Machine-learning estimates, not calculations

1. monoclinic HfO2 (P21/c), Mg on Hf's site next to interstitial Cr: ML-predicted HSE06 complex binding energy for (Mg_Hf-Cr_i)⁻¹ from Mg_Hf⁻² + Cr_i⁺¹ (energy released on pairing) 1.28 eV